| Crystal | Space group | Case | Method | Formation energy E_f [eV] |
|---|---|---|---|---|
| Ir21Ge8 | I41/a | neutral Ir vacancy, Ir-rich | ML-r2SCAN | -0.04 |